Estimated by a model fitted to DFT

We ran ML-estimated r2SCAN+rVV10 on a rhombohedral Pd20Te7(11-20)/hexagonal ruthenium(10-11) stack and found that its ideal work of separation is 3.59 J/m2.

We ran ML-estimated r2SCAN+rVV10 on a monoclinic tantalum diarsenide (20-1)/hexagonal zirconium(10-11) stack and found that its ideal work of separation is 3.68 J/m2.

We ran ML-estimated r2SCAN+rVV10 on R-3c LaAlO3(10-14) on Pnnm PtO2(100) and found that its ideal work of separation is 3.03 J/m2.

We ran ML-estimated r2SCAN+rVV10 on P4/mmm FePt(001) on P-31m SrSb2O6(11-20) (remark: this method failed a lab check: work of separation) and found that its ideal work of separation is 2.97 J/m2.

When a cubic trivanadium silicide (110)/tetragonal niobium tetratelluride (100) stack is calculated with ML-estimated r2SCAN+rVV10, the ideal work of separation is 2.89 J/m2.

When a rhombohedral KLaTe2(01-12)/tetragonal Sr4P2O(101) stack is calculated with ML-estimated r2SCAN+rVV10, the ideal work of separation is 0.65 J/m2.

We ran ML-estimated r2SCAN+rVV10 on a hexagonal cadmium sulfide (10-10)/cubic lead sulfide (100) stack and found that its ideal work of separation is 0.46 J/m2.

We ran ML-estimated r2SCAN+rVV10 on titanium(0001)/cobalt disilicide (110) (remark: this method has passed no lab check, and failed one on pairs that react) and found that its ideal work of separation is 4.61 J/m2.